A machine-learned model estimated all of the following values to approximate the stated functional; they are not calculations or measurements. Some random noise has been added.

Modelling C occupying one Si site placed at the HfN-on-Si(001) interface (remark: an idealized interface) with estimated r2SCAN meta-GGA, one finds that the segregation energy (energy change on moving the dopant from inside the semiconductor to its most stable interface site) is about -0.2 eV.
The predicted segregation energy (negative when the best interface site is more stable than a site inside the semiconductor) for Li at an interstitial site at an interface site in the Hf/Si(110) stack (remark: an idealized interface), using estimated r2SCAN meta-GGA, is -0.2 eV.
Estimated r2SCAN meta-GGA segregation energy for one Sn atom in place of a host Si atom at the interface that Si(110) forms with Al (remark: an idealized interface): about -0.4 eV.
Property: segregation energy (final minus initial energy as the dopant leaves the semiconductor interior for the best interface site); system: interstitial C at the junction of WB and Si(110) (remark: an idealized interface); estimated r2SCAN meta-GGA value: -2.19 eV.
Turning to the Rh$_2$Sb/Si(110) heterointerface hosting the Te_Si substitutional defect (remark: an idealized interface), the estimated r2SCAN meta-GGA interface segregation energy (lowest-energy interface site minus semiconductor bulk site) amounts to -2.0 eV.
Here the dopant segregation energy (positive if the dopant prefers the semiconductor interior to every interface site) for a single F interstitial in the interfacial region of Ti$_x$Si$_{1-x}$O$_2$ (x = 0.8)/SiGe(001) (remark: an idealized interface; a learned potential made the glass) is given by estimated r2SCAN meta-GGA as about -1.4 eV.
Using estimated r2SCAN meta-GGA, we find that the interfacial segregation energy for Bi occupying one Si site at the boundary between Si(111) and a film of Zr$_2$Si (remark: an idealized interface) is -1.0 eV.
The short answer is that the estimated r2SCAN meta-GGA segregation energy (dopant energy at the best interface site minus that inside the semiconductor) for a single vanadium interstitial sitting between the CoSi$_2$ film and the Si(111) surface (remark: an idealized interface) is about -2.98 eV.
For a single Fe interstitial at the VGe$_2$/Ge(110) interface (remark: an idealized interface), the interface segregation energy expected from estimated r2SCAN meta-GGA is -2.5 eV.
System: interstitial H at the interface that Ge(110) forms with HfSi (FeB type) (remark: an idealized interface); functional: estimated r2SCAN meta-GGA; segregation energy (final minus initial energy as the dopant leaves the semiconductor interior for the best interface site): -1.6 eV.
Within the estimated r2SCAN meta-GGA approximation, the segregation energy (dopant energy at the best interface site minus that inside the semiconductor) for the Al_Si substitutional defect sitting between the Ho$_2$Si$_2$O$_7$ film and the Si(001) surface (remark: an idealized interface; a learned potential made the glass) takes the value about -1.22 eV.
The estimated r2SCAN meta-GGA number for the bulk-to-interface segregation energy of a substitutional Sn atom at the plane of contact between Mo$_3$P and Si(111) (remark: an idealized interface) is -0.4 eV.
Density functional theory with estimated r2SCAN meta-GGA puts the segregation energy (best interface site versus semiconductor bulk, negative values favour pile-up) for one N atom in place of a host Si atom where TiGa$_3$ meets Si(001) (remark: an idealized interface) at -1.8 eV.
We report the estimated r2SCAN meta-GGA best-site segregation energy for one B atom in place of a host Si atom at the interface of Ti$_2$In$_5$ on SiGe(001) (remark: an idealized interface) as about -0.7 eV.
